Learned estimates of DFT results for real and hypothetical materials (not first-principles results):

With ML-r2SCAN+U, we obtain for Al6Mn4O12Te [I-43m, No. 217] a compression modulus of 115 GPa.
Calculations on Ge3Ni2 [P-3m1, No. 164] with ML-r2SCAN+rVV10 yield a modulus of rigidity (G) of 44.9 GPa.